Estimates, from a fitted model

Columns: ML-estimated melting point T_m [kelvin]; ML-estimated volume per atom [Å³ per atom]; ML-estimated highest phonon frequency [cm^-1]; ML-estimated linear thermal expansion coefficient [10⁻⁶/K]; ML-estimated Debye temperature [kelvin]
Mg5La2 = 1010 27.5 250 17 280
Ca0.7Sr0.3F2 [Fm-3m] = 1580 14.45 366 19 450
Cr6S = 1696 12.13 417 11 498
KC3 = 1054 18.74 2333 26 282
Li2Tm2S7 = 1198 19.49 438 16 296
MnAl2 [P63/mmc] = 1422 14.20 375 16 526
RhTl = 1313 17.55 159 14 191
LaDyCl6 = 1002 25.7 254 23 229
P3Al2 = 1513 18.27 474 6.9 520
LaIn10SbAs8P2 = 1125 27.8 304 6.5 239
Bi2Ru = 1045 23.9 186 12 198
CrAs2 = 1324 16.08 319 12 431
K6BaY2Te3O16 = 1641 16.06 776 16 367
TlFeCl3 = 765 24.8 290 23 176
Cs0.77Rb1.23 [Im-3m] = 331 98.5 131 62 48.8
Cs3Ba2MgAg6H15 = 751 17.07 1517 23 205
BaCo = 903 33.7 263 19 127
TlCl3 [R-3] = 451 28.5 325 32 125
InClO = 1362 19.05 600 16 242
KGdO2 = 2126 16.69 449 14 375
BaBrCl = 1115 31.3 174 29 197
Li3NdBr6 = 796 25.9 244 37 190
Zn0.89Ca0.11O = 1891 12.52 597 5.5 397
LuAlO2 = 1987 12.84 651 10 406